# Approximate values from a learned model for real and hypothetical materials

Calculations on Sc₃MgYN₅ (C2/m, #12) with ML-PBEsol yield a predicted bandgap energy of 0.00 eV.